Estimated by a model fitted to DFT

crystal  symmetry  system  functional  remark  result
wurtzite AlN  P6₃mc, hexagonal  N self-interstitial adjacent to vanadium at an interstitial site  surrogate DFT-HSE06  shallow levels aren't counted  ε(−/0) − Ev 4.76 eV
diamond  -  Na on C's site next to interstitial C  ML-estimated HSE06  shallow levels aren't counted  transition level for 0/-1 relative to the VBM 2.74 eV